Surrogate-model predictions

Compound & Symmetry & Case & Theory & Remark & Result \\
\hline
bulk 2H-MoS2 & - & Mg_Mo-Re_Mo complex & ML-estimated HSE06 & shallow levels aren't counted & transition level above valence band (0/-1) 0.18 eV \\
wurtzite AlN & - & As substituting for N paired with Ba at an Al site & surrogate HSE06 & - & charge-conserving binding energy for As_N(0) + Ba_Al(0) → As_N–Ba_Al(0) 0.9 eV \\
α-quartz SiO2 & - & selenium atom occupying an oxygen site next to a Se_O substitution & ML-predicted HSE06 & - & pair binding energy (Se_O(0) + Se_O(+1) → Se_O–Se_O(+1)) 0.89 eV \\
InGaZnO4 & P2/m & Ga_Zn-Mn_i pair, an ordered alloy & ML-predicted HSE06 & - & energy lowering upon pairing, Ga_Zn(+1) + Mn_i(+2) → Ga_Zn–Mn_i(+3) -0.98 eV \\
HfSiO4 & I41/amd & substitutional Sn on the Si site and a single Nb atom replacing Si side by side & surrogate HSE06 & - & binding energy (Fermi level at the valence band's top) -0.14 eV \\
α-Al2O3 & - & Be_Al-Zn_Al pair & ML-estimated HSE06 & shallow levels aren't counted & position of the +2/+1 level above the VBM 0.19 eV \\
zinc-blende GaSb & - & N substituting for Sb adjacent to substitutional Hf on the Ga site & surrogate HSE06 & - & binding energy of the neutral pair 0.53 eV \\
Y3Al5O12 & Ia-3d & N atom at an interstitial site, q = -3, garnet & estimated r2SCAN & - & migration energy 1.51 eV \\